# Approximate values from a learned model

Calculations on AgS2 in P-1 with ML-r²SCAN yield an electronic contribution to the dielectric constant from r2SCAN of 7.8.
With ML-r²SCAN, we obtain for tetragonal Cs14Si3MoIr6 in No. 140 a bulk modulus B of 14 GPa.
Calculations on tetragonal DyMg2Al2B(001) in No. 123 with ML-RPBE yield an energy of hydrogen adsorption with the revised Perdew–Burke–Ernzerhof (RPBE) functional of -0.4 eV.
Calculations on monoclinic Ca6MgMnNi2 in No. 8 with ML-r²SCAN yield a predicted band gap of 0.0 eV.